Compound	Space group	Functional	Result
Pb2TiO5	Pbam	ML-r2SCAN+rVV10	estimated lowest direct bandgap 1.31 eV
Mg3Al2Au2S9	R3	ML-r²SCAN	normal-incidence reflectivity from ε∞ 0.172
HfGe₃Sb₂P₂	P3m1	ML-r²SCAN	ε′(633 nm) 13.0
C₂₂H₂₆CdN₈O₆	P1̄	ML-r2SCAN+rVV10	DOS effective mass m*_DOS (holes) 10.2 m_e